Learned estimates of DFT results for real and hypothetical materials (not simulated directly):

ML-r²SCAN+rVV10 predicts that D03 Fe3Si (110) grown on orthorhombic LaBO3 (011) (remark: this method failed a lab check) has a work of interfacial separation of 0.86 J/m².
ML-r²SCAN+rVV10 predicts that rhombohedral RbSmSe2 (10-14) grown on tetragonal Sr3SiO5 (110) (remark: this method failed a lab check) has a work of interfacial separation of 0.86 J/m².